triclinic CH2N6O2 [P-1, no. 2], V_O defect; ML-HSE06 (remark: further charges may be stable); acceptor ionization energy (0/-1): 3.65 eV
trigonal CaScNpO6 [P-31c, no. 163], O_i defect; ML-DD-RSH-CAM (remark: further charges may be stable); acceptor ionization energy (0/-1): 3.25 eV